Rough figures, taken from calculations and perturbed at random

[approximate HSE06] baddeleyite-type HfO2, F_i interstitial beside S on the O site (remark: S_O–F_i(+5) can rearrange into a lower defect; the host may rearrange around S_O–F_i(+5); S_O–F_i(+5) may not be converged; S_O–F_i(+3) can rearrange into a lower defect; S_O–F_i can rearrange into a lower defect; the host may rearrange around S_O–F_i(+3)): transition level above valence band (+5/+3) = 1.1 eV